# Values estimated by a neural network for known or invented materials

compound, symmetry, system, functional, remark, result
Fe₈Sr₂Ge (101̄), C2/m, -, ML-r2SCAN meta-GGA, -, vacuum work function 2.89 eV
indium trifluoride, R3̄c, Va_{F} defect, ML-DD-RSH-CAM, further charges may be stable, acceptor ionization energy (0/-1) 8.38 eV
Pt₄Cu₈Pb, I4/mmm, -, ML-r2SCAN meta-GGA, -, G 52 GPa
largely disordered BeZr–amorphous Al₂O₃ interface, -, -, ML-r2SCAN meta-GGA, a learned potential made the glass, rigid work of separation 3.91 J/m^2